ML-PBEsol predicts that the (112) facet of HgSnHo (space group Pnma) has a surface energy of 0.80 J/m2.
ML-r²SCAN gives the (001) facet of AgBa3TeO6Cl (space group P21/m) (from the bulk band edges) an ionization energy of 3.77 eV.
ML-r²SCAN+rVV10 predicts that the (101) facet of InBa2Sb2F (space group P42/mcm) has a surface energy of 0.61 J/m2.
ML-r²SCAN+rVV10 predicts that amorphous Y–Si–Ti–O (20.2 at.% Y, 12.5 at.% Si, 4 at.% Ti and 63.3 at.% O) (remark: a learned potential made the glass) has a formation energy of -3.53 eV/atom.
ML-r²SCAN gives a neutral La vacancy in LaHfPd (space group P4/nmm) (La-rich) a defect formation energy of 2.43 eV.
ML-r²SCAN gives ZnCu2Sc (space group Fm-3m) a plasma frequency of 5.69 eV.
ML-r²SCAN predicts that Mg2La3P3S7O7 (space group R-3m) has a mean electron mass of 1.75 m_e.
ML-r²SCAN+rVV10 with HSE06 band edges predicts that orthorhombic InGaN2(110) [wurtzite (10-10)]/tetragonal RbAgO(110) has a valence offset (film less substrate) of 1.30 eV.
an ML model of a dielectric-dependent hybrid + SOC predicts that LaScO3/SrSnO3 on PbTiO3(001) (remark: this method failed a lab check) has an electron barrier from the first layer into the second of -2.46 eV.
ML-r²SCAN with HSE06 band edges predicts that La3Se4 deposited on Si(110) (remark: this method failed a lab check) has an electron barrier of 0.37 eV.
ML-r²SCAN+rVV10 gives amorphous Zr–La–O (24.3 at.% Zr, 10.9 at.% La and 64.9 at.% O) (remark: a learned potential made the glass) a Young's modulus of 116 GPa.
ML-r²SCAN+rVV10 with HSE06 band edges predicts that Pnnm CrB4(001) on P-3m1 Ge2Sb2Te5(0001) (remark: this method failed a lab check) has an electron barrier of 0.02 eV.
ML-r²SCAN predicts that Sm2CuS (space group Cmcm) has a bulk modulus of 79 GPa.
ML-r²SCAN+rVV10 predicts that ordered Mg0.75Zn0.25O (space group P-43m) has a bulk modulus of 131 GPa.
ML-r²SCAN+rVV10 predicts that C7H14ClN10O6Pr (space group P-1) has a hole mass of 17.2 m_e.
ML-r²SCAN gives the (111) facet of Zr5Ge6 (space group Cmmm) a work function of 4.17 eV.
ML-r²SCAN+rVV10 gives Fm-3m Rh(110) on I-42d CuBSe2(110) (remark: this method failed a lab check) a work of separation of 2.47 J/m².
ML-r²SCAN gives amorphous CoWB (atomic ratio Co:W:B = 74:3:23) (remark: a learned potential made the glass; the modulus is about 15% above a fully relaxed glass's) a Young's modulus of 191 GPa.
ML-HSE06 predicts that Al2SiPd2RhAu (space group R3m) has an estimated band gap of 0.00 eV.
ML-r²SCAN with HSE06's shift gives amorphous Ge12Se51Te37 (remark: a learned potential made the glass; this method failed a lab check) an estimated Tauc gap of 0.96 eV.
ML-r²SCAN+rVV10 gives amorphous BN:H (42 at.% B, 23 at.% N and 35 at.% H, 1.638 g/cm3) (remark: a learned potential made the glass) a formation energy of -0.46 eV/atom.
ML-r²SCAN+rVV10 predicts that EuGe2I6 (space group C2/m) has a hole mass of 17.4 m_e.
ML-r²SCAN gives LaMgV2Fe7Pd4 (space group P3m1) a plasma frequency of 2.66 eV.
ML-r²SCAN gives VBrF2 (space group P1) a hole mass of 7.4 m_e.